ML-r²SCAN with HSE06 band edges gives Hf5Si3/Si(001), with O segregated at the interface (remark: this method failed a lab check) a Schottky barrier Φn of 0.30 eV.
ML-r²SCAN with HSE06 band edges predicts that TaPd2/GaN(000-1) (remark: this method failed a lab check) has a Schottky barrier Φn of 1.20 eV.